These calculated values have been blurred a little, so none is exact

{"formula": "ZrSiO4", "case": "Ta_int(+2), zircon-type, unpaired electrons: 1", "xc": "approximate r2SCAN", "migration barrier (along [0 0 1]) [eV]": 0.68}
{"formula": "YOF", "sg": "R-3m", "case": "+1 state of Co_i, rhombohedral, unpaired electrons: 2", "xc": "approximate r2SCAN", "remark": "In r2SCAN the search met a form with two or more host atoms on other elements' sites, 1.6 eV under the path's top", "migration barrier (within the (0 0 1) plane) [eV]": 1.68}